Learned estimates of DFT results for materials that may not exist:

[ML-r2SCAN+rVV10 with HSE06 band edges] CuPN2 (100) (I-42d) contacted by Pd5B2 (201) (C2/c) (remark: this method failed a lab check): ΦBn = 2.30 eV
[ML-r2SCAN+rVV10 with HSE06 band edges] AlN (11-20) (P6_3mc) contacted by Sr (0001) (P6_3/mmc) (remark: this method failed a lab check): ΦBn = 2.46 eV
[ML-r2SCAN+rVV10 with HSE06 band edges] Ta3I7 (001) (Cmce) contacted by ZrRh3 (100) (Pm-3m) (remark: this method failed a lab check): ΦBn = 0.55 eV
[ML-r2SCAN+rVV10 with HSE06 band edges] Pb2ZrTiO6 (110) (I4mm) [perovskite (100)] contacted by CuAl (11-2) (C2/m) (remark: this method failed a lab check): ΦBn = 0.42 eV
[ML-r2SCAN+rVV10 with HSE06 band edges] Si (100) (Fd-3m) contacted by ZrRh3 (100) (Pm-3m) (remark: this method failed a lab check): ΦBn = 0.62 eV
[ML-r2SCAN+rVV10 with HSE06 band edges] NiO (100) (Fm-3m) contacted by LaRu2 (110) (Fd-3m) (remark: this method failed a lab check): ΦBn = 2.34 eV
[ML-r2SCAN+rVV10 with HSE06 band edges] TiO2 (100) (P4_2/mnm) contacted by MoP (10-10) (P-6m2) (remark: this method failed a lab check): ΦBn = 0.54 eV
[ML-r2SCAN+rVV10 with HSE06 band edges] AgLaOS (001) (P4/nmm) contacted by Ni3P (110) (I-4), coincidence cell 4 (remark: this method failed a lab check): ΦBn = 1.60 eV
[ML-r2SCAN+rVV10 with HSE06 band edges] Fm-3m I(100) on P63/mmc InGaO3(0001) (remark: this method failed a lab check): ΦBn = 0.23 eV
[ML-r2SCAN+rVV10 with HSE06 band edges] Nd2O2S (0001) (P-3m1) contacted by AuSn (0001) (P6_3/mmc) (remark: this method failed a lab check; 4f levels left out): ΦBn = 1.60 eV
[ML-r2SCAN+rVV10 with HSE06 band edges] SnTe (100) (Fm-3m) contacted by TaN (10-10) (P-6m2) (remark: this method failed a lab check): ΦBn = 0.70 eV
[ML-r2SCAN+rVV10 with HSE06 band edges] RbSmSe2 (10-14) (R-3m) contacted by Zn (0001) (P6_3/mmc), coincidence cell 2 (remark: this method failed a lab check; 4f levels left out): ΦBn = 0.82 eV
[ML-r2SCAN+rVV10 with HSE06 band edges] AgAlO2 (10-10) (P6_3/mmc) contacted by Ti3B4 (001) (Immm) (remark: this method failed a lab check): ΦBn = 0.62 eV
[ML-r2SCAN+rVV10 with HSE06 band edges] Rb2PbCl6 (111) (Fm-3m) contacted by Ru7B3 (0001) (P6_3mc) (remark: this method failed a lab check): ΦBn = -0.26 eV
[ML-r2SCAN+rVV10 with HSE06 band edges] Lu2Sn2O7 (110) (Fd-3m) contacted by MoO2 (101) (P4_2/mnm) (remark: this method failed a lab check): ΦBn = 0.85 eV
[ML-r2SCAN+rVV10 with HSE06 band edges] Fm-3m ScSb(100) on P-3m1 Ba3MgNb2O9(11-20) (remark: this method failed a lab check): ΦBn = 0.24 eV